formula  space group  method  remark  highest phonon wavenumber at q = 0 (without LO–TO splitting) [cm^-1]
S6Sb3Tb  P21/m, No. 11  ML-r2SCAN+rVV10  without LO-TO splitting  343
Rb3V(PO4)2  P-3m1  ML-r2SCAN+U  without LO-TO splitting  1147
Bi3PSe5  P63/mcm, No. 193  ML-r²SCAN  without LO-TO splitting  386
BaMn2O8V2  R-3, No. 148  ML-r2SCAN+U  without LO-TO splitting  895
In2Na2S3Se  C2, No. 5  ML-r2SCAN+rVV10  without LO-TO splitting  320
Li5CdSbSO9  C2/m  ML-r²SCAN  without LO-TO splitting  924
B6Co12Fe8Ti3  Fm-3m, No. 225  ML-r²SCAN  without LO-TO splitting  616
B3Bi2S7  Cmc21, No. 36  ML-r2SCAN+rVV10  without LO-TO splitting  849
Ag2CaS4Ti  I222, No. 23  ML-r²SCAN  without LO-TO splitting  393
CoNp7O43Tl7  Cm, No. 8  ML-r2SCAN+U  without LO-TO splitting  1033
HgMg4O5  C2/m, No. 12  ML-r²SCAN  without LO-TO splitting  575
Ag2S2SeZr  C2/m, No. 12  ML-r2SCAN+rVV10  without LO-TO splitting  329
CNY4  Imma, No. 74  ML-r²SCAN  without LO-TO splitting  476
Ba2NiO5Pd  Cmc21, No. 36  ML-r2SCAN+U  without LO-TO splitting  607
O8SiZr3  P-43m, No. 215  ML-r²SCAN  without LO-TO splitting  839
SrLu2O4  Pnma  ML-r²SCAN  without LO-TO splitting  624
As3LaO6  Ibam, No. 72  ML-r²SCAN  without LO-TO splitting  848
Ca7O40PbTi16  Pbam, No. 55  ML-r²SCAN  without LO-TO splitting  869
TiV3  P4mm, No. 99  ML-r²SCAN  without LO-TO splitting  279
Sr6ZrO8  Fm-3m  ML-r²SCAN  without LO-TO splitting  554
Sr6LaSc2Nb3N12  P-1  ML-r²SCAN  without LO-TO splitting  843
Ag2Se4SnZr  I222, No. 23  ML-r2SCAN+rVV10  without LO-TO splitting  246
Al5Bi3S12  C2/m, No. 12  ML-r²SCAN  without LO-TO splitting  492
P2S8Zn3  I-4m2, No. 119  ML-r²SCAN  without LO-TO splitting  581
CrH2Ge3O10·2H2O  P2/c, No. 13  ML-r2SCAN+U+rVV10  without LO-TO splitting  3775
Ga4LaO12Sc3  R32, No. 155  ML-r²SCAN  without LO-TO splitting  705
BaLiO3Y  P21/m, No. 11  ML-r²SCAN  without LO-TO splitting  607
C4Ca3NiO12  R-3, No. 148  ML-r²SCAN  without LO-TO splitting  1489
Gd2Hf2O5S2  I4/mmm, No. 139  ML-r²SCAN  without LO-TO splitting  871
La4MgMn3O12  P-1, No. 2  ML-r2SCAN+U  without LO-TO splitting  637
GeLuTe  Pca21, No. 29  ML-r²SCAN  without LO-TO splitting  185
zinc tin phosphide  I-42d, No. 122  ML-r²SCAN  without LO-TO splitting  359